Machine-learning estimates, not calculations

compound  functional  remark  work of separation [J/m²]
Pt(001) bonded to Zr-terminated CaZrO3(010)  ML-r²SCAN+rVV10  this method failed a lab check: a work of adhesion's change between two substrates  1.9
Pnma NiGe(101) on Pnma Cr3C(011)  ML-r²SCAN+rVV10  -  3.9
LaMg3(111) [Fm-3m] covered by TaB(111) [Cmcm]  ML-r²SCAN+rVV10  -  2.7
Os(0001) bonded to Mg-terminated MgB2(0001)  ML-r²SCAN+rVV10  this method has passed no lab check, and failed one on pairs that react  3.6
LaAsTe(001) [Pnma] covered by ZrRu(100) [Pm-3m]  ML-r²SCAN+rVV10  this method failed a lab check: work of separation  2.5
Fm-3m ScB12(110) on Pm-3m Ti3AlC(100)  ML-r²SCAN+rVV10  -  4.7
P63/mmc NbSe2(0001) on Fm-3m KH(100)  ML-r²SCAN+rVV10  this method failed a lab check: work of separation  0.4
SiO2(110) [I-42d] covered by Ga(100) [Cmce]  ML-r²SCAN+rVV10  this method failed a lab check: work of separation  1.1
Ag2GeO3(001) [P2_12_12_1] covered by TaN(100) [Fm-3m]  ML-r²SCAN+rVV10  this method failed a lab check: work of separation  2.2
P63/mmc PtSn(10-10) on Pm-3m ZrRh3(100)  ML-r²SCAN+rVV10  -  3
Fd-3m YPt2(110) on P42/n Hf3Ge(100)  ML-r²SCAN+rVV10  -  4.2
Nb3Au(110) [Pm-3n] covered by ZrSiSe(001) [P4/nmm]  ML-r²SCAN+rVV10  -  2.2
LiO(10-10) [P6_3/mmc] covered by Ag2ZnSiS4(010) [Pc]  ML-r²SCAN+rVV10  -  0.3
RbDyS2(0001) [R-3m] covered by Rb2PtCl6(111) [Fm-3m]  ML-r²SCAN+rVV10  -  0.4
P63/m Nb3Te4(10-10) on Cmcm ZrSi(010)  ML-r²SCAN+rVV10  -  1.4
TiSi2(010) [Fddd] covered by Bi4Se3(0001) [R-3m]  ML-r²SCAN+rVV10  -  0.8
BaSnO3(110) [Pm-3m] covered by In(110) [I4/mmm]  ML-r²SCAN+rVV10  this method failed a lab check: work of separation  1.1
Fm-3m HfN(100) on Pnnm Zr2Se(010)  ML-r²SCAN+rVV10  -  2.1
HoMg(100) [Pm-3m] covered by W(100) [Im-3m]  ML-r²SCAN+rVV10  -  3.5
PtO2(010) [Pnnm] covered by TaN(100) [Fm-3m]  ML-r²SCAN+rVV10  this method failed a lab check: work of separation  4.3
Zn(0001) bonded to Ta3N5(110)  ML-r²SCAN+rVV10  this method failed its lab check  0.9
V3Ge(100) [Pm-3n] covered by Ta4AlC3(0001) [P6_3/mmc]  ML-r²SCAN+rVV10  -  4.5
PrMg2(110) [Fd-3m] covered by PdCoO2(01-12) [R-3m]  ML-r²SCAN+rVV10  -  3.2
La(001) on Li2O(111) (antifluorite structure)  ML-r²SCAN+rVV10  this method failed a lab check: a work of adhesion's change between two substrates  0.5